Q: What does ML-r²SCAN give for Sr5InAl5 (P-6m2)?
A: The solar absorptance αs (opaque) is 45 %.

Q: What does ML-r²SCAN give for rhombohedral CaPtIr2Al4 (R-3m)?
A: The solar absorptance αs (opaque) is 42 %.

Q: What does ML-r²SCAN give for hexagonal CoGa6Al2 (P-6m2)?
A: The solar absorptance αs (opaque) is 26 %.

Q: What does ML-r²SCAN give for Ag2In6Se (P-3m1)?
A: The solar absorptance αs (opaque) is 23 %.

Task: estimate the ML-r²SCAN result for tetragonal CaMg4Pd2 (P42/mnm).
Answer: solar absorptance αs (opaque) 24 %

Q: What does ML-r2SCAN+rVV10 give for monoclinic Sr6PtP (C2/m)?
A: The solar absorptance αs (opaque) is 54 %.

Task: estimate the ML-r²SCAN result for hexagonal Y2Pd3Zn (P63/mmc).
Answer: solar absorptance αs (opaque) 39 %

Q: What does ML-r²SCAN give for rhombohedral Mg4Zr3Al2Ni3 (R-3)?
A: The solar absorptance αs (opaque) is 43 %.